Estimated by a model fitted to DFT

formula; method; remark; result
Ca (001)/YVO₄ (100) (zircon type) interface; estimated r2SCAN+rVV10; this method failed a lab check: a work of adhesion's change between two substrates; work of interfacial separation per unit area 1.5 J m⁻²
Pm3̄m AuZn (100) grown on R3m Sb₂TeSe₂ (0001); estimated r2SCAN+rVV10; this method failed a lab check: work of separation; interface separation energy 0.7 J m⁻²
Fd3̄m Fe₃O₄ (111) grown on R3̄m B₁₃C₂ (0001); estimated r2SCAN+rVV10; -; interface separation energy 3.7 J m⁻²
P4/mcc NbTe₄ (100) grown on Cmcm CaTi₂O₄ (001); estimated r2SCAN+rVV10; -; interface separation energy 1.4 J m⁻²
P6₃/mmc Nb₂GaC (0001) grown on Fd3̄m SrPd₂ (111); estimated r2SCAN+rVV10; -; interface separation energy 2.6 J m⁻²
Fd3̄m SrPd₂ (110) grown on P4₂/n Zr₃Si (110); estimated r2SCAN+rVV10; -; interface separation energy 3.5 J m⁻²
Pnma Ru₂Si (010) grown on Pnma YFeO₃ (100); estimated r2SCAN+rVV10; this method failed a lab check: work of separation; interface separation energy 2.1 J m⁻²
I4/mcm Ta₂Si (101) grown on Pnma PbBr₂ (001); estimated r2SCAN+rVV10; this method failed a lab check: work of separation; interface separation energy 1.2 J m⁻²
Pm-3m VIr3(111) on Pm-3m TmIn3(111); estimated r2SCAN+rVV10; -; interface separation energy 3.5 J m⁻²
Im3̄m Mo (100) grown on F4̄3m CdSe (100); estimated r2SCAN+rVV10; this method failed a lab check: work of separation; interface separation energy 2.4 J m⁻²
Pm-3m TbMg(110) on Im-3m Ta(110); estimated r2SCAN+rVV10; -; interface separation energy 2.8 J m⁻²
Fm3̄m Co₂FeAl (110) grown on I4/mmm ZrH₂ (101); estimated r2SCAN+rVV10; -; interface separation energy 2.8 J m⁻²
P-62m Pt2Ge(11-21) on R-3m PtCoO2(0001); estimated r2SCAN+rVV10; -; interface separation energy 4.4 J m⁻²
P4/mbm Nb3B2(110) on Fm-3m NaI(110); estimated r2SCAN+rVV10; this method failed a lab check: work of separation; interface separation energy 0.9 J m⁻²
Pa3̄ PdSb₂ (111) grown on P6/mmm TiB₂ (0001); estimated r2SCAN+rVV10; -; interface separation energy 3.7 J m⁻²
P-31m Ta2N(0001) on I4/mmm NbGa3(001); estimated r2SCAN+rVV10; -; interface separation energy 4.8 J m⁻²
Cmcm SnSe (010) grown on Pnma Sb₂Se₃ (100); estimated r2SCAN+rVV10; -; interface separation energy 0.3 J m⁻²
I4/mcm CuAl2(101) on Cmcm DyCl3(001); estimated r2SCAN+rVV10; this method failed a lab check: work of separation; interface separation energy 0.4 J m⁻²
P42/mnm MoO2(100) on Pnma CoB(110); estimated r2SCAN+rVV10; -; interface separation energy 1.9 J m⁻²
P6/mmm HfB₂ (112̄0) grown on P6/mmm ZrB₂ (101̄1); estimated r2SCAN+rVV10; -; interface separation energy 4.1 J m⁻²
Pnma PtGe (011) grown on Pm3̄m SrMg (111); estimated r2SCAN+rVV10; -; interface separation energy 2.5 J m⁻²
R3̄m B₆As (0001) grown on Pn3̄m Cu₂O (111); estimated r2SCAN+rVV10; -; interface separation energy 2.9 J m⁻²
P6222 NbSi2(0001) on R-3m PtTe(0001); estimated r2SCAN+rVV10; -; interface separation energy 1.4 J m⁻²
P4₂/nmc ZrO₂ (001) grown on I4₁/a CaMoO₄ (001); estimated r2SCAN+rVV10; -; interface separation energy 2.5 J m⁻²
P3̄1c Ti₃O (101̄1) grown on Pm3̄m YZn (110); estimated r2SCAN+rVV10; -; interface separation energy 2.9 J m⁻²
Fd3̄m C (100) grown on Pm3̄m CsCl (100); estimated r2SCAN+rVV10; -; interface separation energy 0.6 J m⁻²
R3̄m NaTmS₂ (101̄4) grown on Pnma CaSnO₃ (001); estimated r2SCAN+rVV10; -; interface separation energy 0.9 J m⁻²
I4/mmm Mn2Au(110) on P63/mcm Y5Si3(0001); estimated r2SCAN+rVV10; -; interface separation energy 2.4 J m⁻²
P4₂/mnm IrO₂ (110) grown on Pnma SnS (100); estimated r2SCAN+rVV10; this method failed a lab check: work of separation; interface separation energy 1.5 J m⁻²
P6̄m2 LiPd (0001) grown on Pnma SrCaGe (001); estimated r2SCAN+rVV10; this method failed a lab check: work of separation; interface separation energy 2 J m⁻²
Cu(001) on AlN(11−20) (wurtzite structure); estimated r2SCAN+rVV10; this method failed its lab check; work of interfacial separation per unit area 1.9 J m⁻²
Cmcm ZrSi2(010) on Cmcm Sr3Sn2O7(100); estimated r2SCAN+rVV10; this method failed a lab check: work of separation; interface separation energy 1.2 J m⁻²